Surrogate-model predictions

C2/m Nb6C5(021) on Pm-3m ThRh3(110) was studied in ML-predicted r2SCAN+rVV10, where its work of separation equals 4.22 J m⁻².
NiSi₂ (111) (Fm-3m) deposited on CoGe (100) (C2/m) was studied in ML-predicted r2SCAN+rVV10, where its work of separation equals 2.45 J m⁻².